A fitted model's guesses for real and hypothetical materials (not simulated directly):

[ML-HSE06] Ag2SO3 (P21/c), F_O (remark: further charges may be stable): (+1/0) CTL above the VBM = 1.80 eV
[ML-r2SCAN with HSE06 band edges] BaCO3 (Pmmn), interstitial Li (remark: further charges may be stable): (+1/0) CTL above the VBM = 4.93 eV
[ML-HSE06] ordered Ba0.8Sr0.2O (I4/m), La_Sr (remark: further charges may be stable): (+1/0) CTL above the VBM = 3.52 eV
[ML-HSE06] Ga2O3 (C2/m), Mg on Ga's site (remark: further charges may be stable): (+1/0) CTL above the VBM = 0.36 eV
[ML-r2SCAN with HSE06 band edges] BaO (P63/mmc), K_Ba (remark: further charges may be stable): (+1/0) CTL above the VBM = 0.18 eV
[ML-DD-RSH-CAM] Ga2MgGeO6 (Imma), v_Ge (remark: further charges may be stable): (+1/0) CTL above the VBM = 2.41 eV
[ML-r2SCAN with HSE06 band edges] MnCu2SiTeS3 (Cm), Mg_Cu (remark: further charges may be stable): (+1/0) CTL above the VBM = 1.93 eV
[ML-r2SCAN+rVV10 with HSE06 band edges] CuAsO4 (C2/m), W_As (remark: further charges may be stable): (+1/0) CTL above the VBM = 1.31 eV